Estimated by a model fitted to DFT

| Formula | Theory | Remark | Work of separation [J/m^2] |
|---|---|---|---|
| I-42m Ag2BaGeS4(100) on P21/c HfO2(10-1) | ML-predicted r²SCAN+rVV10 | - | 0.5 |
| film of orthorhombic CrB(010) on orthorhombic PtGe2(101) | ML-predicted r²SCAN+rVV10 | - | 3.6 |
| film of hexagonal Cd(0001) on cubic LaH2(111) | ML-predicted r²SCAN+rVV10 | - | 1.2 |
| P63/mmc Ru(10-10) on Pm-3m ScRh3(110) | ML-predicted r²SCAN+rVV10 | - | 4.6 |
| film of orthorhombic Y3Ge5(011) on tetragonal BaTiO3(100) | ML-predicted r²SCAN+rVV10 | this method failed a lab check: work of separation | 2 |
| film of orthorhombic HfSi(001) on trigonal Ta2N(10-10) | ML-predicted r²SCAN+rVV10 | - | 3 |
| film of cubic Co(111) on monoclinic B4C(010) | ML-predicted r²SCAN+rVV10 | this method failed a lab check: work of separation | 4 |
| Pm-3m ScPd3(111) on F-43m GaAs(110) | ML-predicted r²SCAN+rVV10 | this method failed a lab check: work of separation | 1.9 |
| film of cubic LiCl(100) on rhombohedral NaErS2(10-14) | ML-predicted r²SCAN+rVV10 | - | 0.4 |
| Pnma Pt2Ge3(100) on Fm-3m Rb2PbCl6(111) | ML-predicted r²SCAN+rVV10 | this method failed a lab check: work of separation | 1.7 |
| I4/m Ti5Se4(100) on I4/mcm Nb5Si3(110) | ML-predicted r²SCAN+rVV10 | - | 2 |
| P42/nmc ZrO2(101) on I-42d CuAlS2(110) | ML-predicted r²SCAN+rVV10 | - | 1.2 |